These calculated values have been blurred a little, so none is exact

formula & symmetry & system & functional & remark & result \\
\hline
wurtzite GaN & - & As_N-Mg_Ga complex & approximate HSE06 & As_N–Mg_Ga can rearrange into a lower defect & binding energy (positive if they attract) (between neutral defects) 0.7 eV \\
α-Al2O3 & R-3c & nearest-neighbour configuration of one C atom in place of a host Al atom and the H interstitial & approximate HSE06 & - & binding energy for all-neutral constituents 4.99 eV \\